Rough figures, taken from calculations and perturbed at random

Q: What does approximate HSE06 give for the first-neighbour pair formed by substitutional Zn on the Ga site and F occupying one N site in alpha-GaN?
A: The transition level above valence band (+1/-1) is 3.19 eV.

Q: What does approximate HSE06 give for Al on Ga's site next to interstitial O in InGaZnO4 (P2/m) (an ordered alloy)?
A: The binding energy associated with Al_Ga(0) + O_i(+1) → Al_Ga–O_i(+1) is 0.15 eV.

Q: What does approximate HSE06 give for the nearest-neighbour configuration of a vacant O site and a single Sc atom replacing Hf in monoclinic HfO2 (P21/c)?
A: The defect-pair binding energy for Sc_Hf(0) + v_O(+2) → Sc_Hf–v_O(+2) is 0.41 eV.

Task: estimate the approximate HSE06 result for the 1NN complex of the H_i defect with the Y-on-Al substitution in α-Al2O3 (R-3c).
Answer: ε(+1/-1) referenced to the valence band edge 5.86 eV

Task: estimate the approximate HSE06 result for Sb migration by the interstitial mechanism in HfZrO4 (Pc) (ordered ferroelectric, charge -1) (remark: In r2SCAN a form with the displaced host atom further from the guest, or the host further rearranged, lies up to 0.4 eV below the lowest compact form).
Answer: diffusion barrier (along [0 0 1]) 1.43 eV

Task: estimate the approximate HSE06 result for the 1NN complex of O at a site normally held by As with a vacant As site in ZB GaAs (remark: the host may rearrange around O_As–v_As(+2); the host may rearrange around O_As–v_As(0); O_As–v_As can rearrange into a lower defect).
Answer: location of ε(+2/0) above the valence band edge 0.66 eV

Task: estimate the approximate HSE06 result for Si on Ge's site next to Sn on Ge's site in Ge-I.
Answer: E_B (neutral) 0.09 eV

Task: estimate the approximate HSE06 result for a complex of substitutional Mg on the Ti sublattice and an O vacancy in rutile TiO2 (P42/mnm) (remark: sensitive to the host's soft mode).
Answer: energy of the 0/-1 transition above the valence band top 2.77 eV

Q: What does approximate HSE06 give for a complex of La in place of one Ca atom and Na substituting for Ca in fluorite CaF2?
A: The energy released by the reaction La_Ca(+1) + Na_Ca(0) → La_Ca–Na_Ca(+1) is 0.23 eV.

Q: What does approximate r2SCAN give for As_C bound to a nearest-neighbour C vacancy in charge state -1 in C (Fd-3m) (diamond-cubic) (remark: r2SCAN's barrier changed by -0.77 eV from the smaller supercell to the larger, so it may not be converged in the cell's size)?
A: The rate-limiting migration barrier (in all three dimensions) is 8.57 eV.

Q: What does approximate HSE06 give for the F_O-Hf_Y pair in bixbyite Y2O3?
A: The fixed-charge binding energy for F_O(-1) + Hf_Y(+1) → F_O–Hf_Y(0) is 0.45 eV.

Task: estimate the approximate HSE06 result for Mn in interstitial configuration in charge state +2 in La2O3 (hexagonal, unpaired electrons: 5) (remark: The lowest form's or the saddle's largest moves, in the smaller cell and then in HSE06, add up to over 0.8 Å, so HSE06's value is less sure).
Answer: migration enthalpy (within the (0 0 1) plane) 0.39 eV

Q: What does approximate HSE06 give for the Cl_Te-H_i complex in ZnTe (F-43m) (remark: the host may rearrange around Cl_Te–H_i(-2); at or just beyond a band edge in HSE06)?
A: The transition level above valence band (0/-2) is 2.13 eV.

Q: What does approximate HSE06 give for interstitial Ar carrying total charge 0 in bulk 2H-WS2 (remark: r2SCAN's barrier changed by -0.38 eV from the smaller supercell to the larger, so it may not be converged in the cell's size)?
A: The energy barrier for diffusion (excluding formation) (within the (0 0 1) plane) is 1.44 eV.

Q: What does approximate HSE06 give for a complex of Mg substituting for Si and a single Si atom replacing C at nearest-neighbour separation in 4H-SiC?
A: The +3/0 ionization level above the VBM is 1.28 eV.

Q: What does approximate HSE06 give for a complex of F substituting for O and a missing O atom in sinoite (Si2N2O) (remark: at or just beyond a band edge in HSE06)?
A: The ε(-2/-3) above the valence band maximum is 6.85 eV.

Task: estimate the approximate HSE06 result for F occupying one S site in the first coordination shell of an interstitial H atom in bulk 2H-MoS2.
Answer: transition level below conduction band (0/-1) -0.02 eV

Task: estimate the approximate HSE06 result for Si on Hf's site next to Si on Hf's site in HfSiO4 (I41/amd).
Answer: complex binding energy, Si_Hf(0) + Si_Hf(0) → Si_Hf–Si_Hf(0) 0.96 eV

Task: estimate the approximate HSE06 result for O at an interstitial site immediately neighbouring Ge at a site normally held by Si in β-Si3N4.
Answer: binding energy for all-neutral constituents -0.36 eV

Task: estimate the approximate HSE06 result for a single B atom replacing Si in the first coordination shell of Ge on the Si sublattice in quartz (SiO2) (P3221).
Answer: +1/0 level, VBM-referenced -0.36 eV

Task: estimate the approximate HSE06 result for an empty Ge lattice site and an interstitial H atom on neighbouring sites in rutile GeO2 (remark: v_Ge–H_i can rearrange into a lower defect; v_Ge(-4) may not be converged; v_Ge can rearrange into a lower defect).
Answer: binding energy (positive if they attract) (v_Ge(-4) + H_i(+1) → v_Ge–H_i(-3)) 3.39 eV

Task: estimate the approximate r2SCAN result for C atom at an interstitial site with charge 0 in CdTe (F-43m) (zinc-blende, unpaired electrons: 2) (remark: If the spin changes on the way, to 0 unpaired electrons, the barrier in r2SCAN could be as low as 0.78 eV; If the spin changes on the way, to 0 unpaired electrons, the barrier in HSE06 could be as low as 0.80 eV).
Answer: migration barrier (in all three dimensions) 1.12 eV

Task: estimate the approximate HSE06 result for the +1 state of interstitial P in BN (hexagonal, unpaired electrons: 2).
Answer: rate-limiting migration barrier (within the (0 0 1) plane) 0.48 eV

Task: estimate the approximate HSE06 result for N at a site normally held by O and the La-on-Zr substitution on neighbouring sites in zircon, ZrSiO4 (remark: La_Zr–N_O(+3) may not be converged; the host may rearrange around La_Zr–N_O(+3); the host may rearrange around N_O(+4)).
Answer: energy lowering upon pairing, La_Zr(-1) + N_O(+4) → La_Zr–N_O(+3) 1.6 eV

Task: estimate the approximate HSE06 result for substitutional Si on the Ga sublattice paired with a H_i interstitial in β-Ga2O3.
Answer: charge-neutral pair binding energy -0.18 eV

Task: estimate the approximate HSE06 result for Si on Zr's site next to interstitial O in monoclinic ZrO2 (remark: the host may rearrange around Si_Zr–O_i(+2)).
Answer: binding energy (positive if they attract) (Si_Zr(0) + O_i(+2) → Si_Zr–O_i(+2)) 1 eV

Task: estimate the approximate HSE06 result for a Mg_Al substitution next to an oxygen atom occupying a nitrogen site in wurtzite AlN (P63mc).
Answer: binding energy for E_F pinned at the valence band's top 0.72 eV

Q: What does approximate r2SCAN give for N migration by the vacancy mechanism in TiC (Fm-3m) (rock-salt, on C's site, paired with a vacancy of C)?
A: The migration barrier (in all three dimensions) is 4.08 eV.

Task: estimate the approximate HSE06 result for a complex of a Re atom occupying a W site and a H interstitial in bulk 2H-WSe2 (remark: the donor level of Re_W is probably too deep).
Answer: binding energy (positive if they attract) (Fermi level at the conduction band's bottom) 1.05 eV

Q: What does approximate r2SCAN give for F in interstitial configuration carrying total charge -1 in In2O3 (Ia-3) (bixbyite)?
A: The diffusion barrier (in all three dimensions) is 1.42 eV.

Task: estimate the approximate r2SCAN result for the +1 state of Ag_int in rhombohedral LaAlO3.
Answer: migration energy (in all three dimensions) 1.35 eV

Task: estimate the approximate r2SCAN result for Ge_i with charge 0 in zinc-blende AlAs.
Answer: rate-limiting migration barrier (in all three dimensions) 0.8 eV